# Estimates from a network trained on simulations (not calculations)

| Formula | Space group | Case | Method | Remark | Result |
|---|---|---|---|---|---|
| Zn$_{3}$MgS$_{4}$ | P$\bar{4}$3m, No. 215 | substitutional Ge impurity at the Zn site | ML-DD-RSH-CAM | further charges may be stable | E(-1/0) - E$_{VBM}$ 4.03 eV |
| GaSb$_{0.8125}$As$_{0.1875}$/In$_{0.125}$Al$_{0.875}$As$_{0.5625}$Sb$_{0.4375}$ heterojunction, coherently strained to (110)-oriented GaSb | - | - | ML-HSE06 with spin–orbit coupling | this method failed a lab check | VBM of GaAs$_{0.1875}$Sb$_{0.8125}$ relative to In$_{0.125}$Al$_{0.875}$As$_{0.5625}$Sb$_{0.4375}$ 0.55 eV |
| AuP(110) surface | Imma, No. 74 | - | ML-r2SCAN+rVV10 | - | ionization potential 5.57 eV |
| OsMo$_{2}$B$_{2}$(201) surface | P4/mbm, No. 127 | - | an ML model of the study of adsorption in HSE06 (starting from r2SCAN's structures) | - | HSE06-calculated oxygen adsorption energy ΔE_O -0.94 eV |
| Zr$_{4}$GeC$_{2}$(10$\bar{1}$0) surface | P6$_{3}$/mmc, No. 194 | - | ML-r2SCAN meta-GGA | - | surface energy per unit area 1.86 J m⁻² |
| YGaO3/YScO3 on Ba0.5Pb0.5SnO3(001) | - | - | an ML model of a dielectric-dependent hybrid with spin–orbit coupling | this method failed a lab check | CBM of YScO$_{3}$ relative to YGaO$_{3}$ 1.10 eV |
| Cu$_{8}$Co$_{3}$Al$_{23}$Y$_{6}$Sr$_{3}$ | P3m1, No. 156 | - | ML-r2SCAN meta-GGA | - | free-carrier plasma frequency 2.59 eV |
| P63/mmc MoSe2(0001) on C2/m Ga2O3(100) | - | - | ML-r2SCAN+rVV10 | this method failed a lab check | ideal work of separation (W$_{sep}$) 0.41 J m⁻² |
| CdZn$_{2}$Be$_{3}$P$_{4}$ | R3c, No. 161 | temperature: 300 | ML-r2SCAN meta-GGA | - | mean κ$_{lat}$ at 300 K with no phonon–isotope scattering (r2SCAN phonon BTE) 3.00 W/mK |
| amorphous Y50Al35Mg15 oxynitride with 23% N | - | - | ML-r2SCAN meta-GGA | a learned potential made the glass | predicted band gap E$_{g}$ including band-tail states 2.97 eV |
| BiNaGe$_{2}$O$_{6}$ | C2/c, No. 15 | - | ML-GW (G0W0@r2SCAN) | - | predicted band gap 5.03 eV |
| AlBe$_{4}$Cr | P$\bar{3}$m1, No. 164 | - | ML-r2SCAN meta-GGA | - | shear modulus G 129 GPa |
| C$_{13}$H$_{9}$ClN$_{2}$O$_{2}$ | P2$_{1}$, No. 4 | - | ML-r2SCAN+rVV10 | - | effective mass (holes) 8.2 m_e |
| silver tetrachloropalladate | Pbca, No. 61 | - | ML-r2SCAN+rVV10 | - | effective mass (holes) 2.33 m_e |
| LiBa4FrO4(CO3)2 | I-42m | - | ML-r2SCAN meta-GGA | without LO-TO splitting | highest optical phonon frequency at Γ 1467 cm^-1 |
| NbRuAg$_{2}$O$_{6}$ | C2, No. 5 | - | ML-r2SCAN meta-GGA | - | shear modulus G 33.0 GPa |